Formula  Space group  System  Method  Remark  Result
PtZnCa3O6  R-3c, rhombohedral  neutral Ca vacancy defect, under calcium-rich conditions  ML-DFT-r2SCAN  -  E_form 7.76 eV
monolayer WSSe (Se side down) supported on Ir(100)  -  -  ML-r2SCAN+rVV10  -  work of adhesion W_adh for rigid separation 1.41 J m-2
BaMnF6  R-3  -  ML-DFT-HSE06  -  high-frequency dielectric constant 2.60
crystalline VRuC2 on a-Al2O3  -  -  ML-DFT-r2SCAN  a learned potential made the glass  work of adhesion Wad for rigid separation 0.88 J m-2
amorphous Ta57La43 oxynitride with 21% N  -  -  ML-DFT-r2SCAN  a learned potential made the glass  energy of formation -2.79 eV per atom
Y2O3(110)–Ce(111) interface  -  -  ML-r2SCAN+rVV10  this method failed a lab check  ideal work of separation 1.47 J m-2
monolayer ZrS2 supported on Hf(0001)  -  -  ML-r2SCAN+rVV10  -  work of adhesion W_adh for rigid separation 3.24 J m-2
CaB4O6F2  P-1, triclinic  -  ML-DFT-r2SCAN  without LO-TO splitting  highest optical phonon frequency at Γ 1479 cm-1
a-Be2Ta2O7/4H-SiC interface  -  -  ML-r2SCAN with hybrid band edges  a learned potential made the glass; this method failed a lab check  conduction band offset (CBO, barrier for electrons) 0.54 eV
non-crystalline Zr0.47Ga0.2Mg0.19In0.14O1.64  -  -  ML-r2SCAN+rVV10  a learned potential made the glass  density 5.25 g/cc
non-crystalline Ti0.78Nb0.12Ta0.1O2.11  -  -  ML-r2SCAN+rVV10  a learned potential made the glass  density 4.53 g/cc
Hg8Ru4Se9  P1  -  ML-DFT-r2SCAN  -  estimated E_gap 0.00 eV
Hg0.6875Zn0.3125Se0.0625Te0.9375–Hg0.4375Cd0.5625Te heterointerface on CdTe(110)  -  -  ML-HSE06 + SOC  this method failed a lab check  ΔEv (Hg0.6875Zn0.3125Se0.0625Te0.9375 relative to Hg0.4375Cd0.5625Te) 0.13 eV
DyPSc  P-6m2, hexagonal  -  ML-DFT-r2SCAN  -  electron-phonon resistivity at 300 K 56 μΩ-cm
amorphous La73Lu19B4P4 oxide  -  -  ML-DFT-r2SCAN  a learned potential made the glass  total dielectric constant (electronic + ionic) 22.8
bcc Mo(100)/tetragonal Ag2BaGeS4(001)  -  -  ML-r2SCAN+rVV10 with HSE06 band edges  this method failed a lab check  electron injection barrier 0.87 eV